## C1 Ti3 W1 in Pm-3m
ML-DFT-PBEsol results
rigidity modulus: 85 GPa

## As1 Cs2 Li1 O3 in P2_1/m
ML-DFT (r2SCAN) results
rigidity modulus: 11.7 GPa